These notes report only estimates from a machine-learned model of what the named methods would give, not calculations or measurements. Some random noise has been added.

Q: What is the surrogate HSE06 pair stabilization energy (energy saved by combining two neutral defects into a neutral complex) for the Ru_Si substitutional defect and the Zn-on-Si substitution in adjacent positions in the orthorhombic Si2N2O lattice? A: 2.3 eV.
Our surrogate HSE06 estimate of the pair binding energy (energy of the isolated neutral defects minus that of the neutral pair) for a single vanadium interstitial adjacent to Te on the O sublattice in fluorite CeO2 is 0.1 eV.
For a complex of As on the N sublattice and an interstitial Au atom at nearest-neighbour separation in bulk hexagonal BN, the binding energy (cost of moving the two defects far apart, all species neutral) at the surrogate HSE06 level of theory is about 1.3 eV.
Density functional theory with surrogate HSE06 puts the pair binding energy (energy of the isolated neutral defects minus that of the neutral pair) for the Au_i defect directly beside the Fe_i defect in germanium at 1.2 eV.
Surrogate HSE06 predicts the pairwise binding energy for a substitutional Ca atom immediately neighbouring Sc on the Si sublattice in Si (Fd-3m) (remark: all defects neutral) to be 2.4 eV.
Our surrogate r2SCAN estimate of the segregation energy (final minus initial energy as the dopant leaves the semiconductor interior for the best interface site) for a substitutional Mg atom in the interfacial region of GdSi/Ge(001) (remark: an idealized interface) is -1.8 eV.
Modelling VRh3 on SiGe(001) with one Pt atom in an interstitial position at the interface (remark: an idealized interface) with surrogate r2SCAN, one finds that the interface segregation energy (referenced to the dopant inside the semiconductor, negative if the best interface site attracts it) is -2.26 eV.
Property: interfacial segregation energy; system: one N atom in an interstitial position at the interface between Re and Si(001) (remark: an idealized interface); surrogate r2SCAN value: about -2.14 eV.
[surrogate HSE06] The incremental interstitial binding energy for an extra H atom between lattice sites held at a vacancy with four Te on neighbouring lattice sites in Si (remark: all defects neutral) is 0.6 eV.
Result for an interstitial Zn atom at the Si(111) face beneath a layer of PtGe (remark: an idealized interface), surrogate r2SCAN level, segregation energy (negative when the best interface site is more stable than a site inside the semiconductor): -1.92 eV.
Applied to the La-on-Ga substitution in the first coordination shell of Se at a site normally held by As in zinc-blende GaAs, surrogate HSE06 gives the neutral binding energy (referenced to the two isolated neutral defects, positive if pairing is favoured) as 1.04 eV.
Surrogate r2SCAN puts the interface segregation energy for an interstitial Sc atom placed at the Cd-on-Si(111) interface (remark: an idealized interface) at -2.5 eV.
The predicted capture energy (drop in energy on adding one neutral interstitial to the neutral cluster) for Si containing interstitial Nb attached to a single N4V defect, using surrogate HSE06, is about 0.1 eV.
For a single Fe interstitial immediately neighbouring substitutional C on the Si site in SiGe, ordered as zinc blende (the real alloy is random), the complex binding energy (sum of the two neutral formation energies minus that of the neutral pair) at the surrogate HSE06 level of theory is about 0.8 eV.
For a defect pair in wurtzite AlN with substitutional Mn on the Al site next to the Al_i defect, the binding energy (separated minus paired, all defects neutral) expected from surrogate HSE06 is 1.6 eV.
Property: minimum segregation energy (interface minus semiconductor interior, at the most favourable site); system: a single Zn atom replacing Ge in the interfacial region of Gd3Si5 (AlB2 type with ordered vacancies)/Ge(111) (remark: an idealized interface); surrogate r2SCAN value: about -0.8 eV.
In surrogate HSE06, the pair stabilization energy (energy saved by combining two neutral defects into a neutral complex) associated with Cl occupying one O site and an empty Al lattice site side by side in θ-Al2O3 is about 7.1 eV.
Checked the surrogate r2SCAN relaxed work of separation for Ta-ended TaN(0001) (tungsten carbide structure) coated with Rh(111), with an amount of P equivalent to 1/4 ML at the boundary (remark: not checked against measurements) and got about 4.7 J/m2.
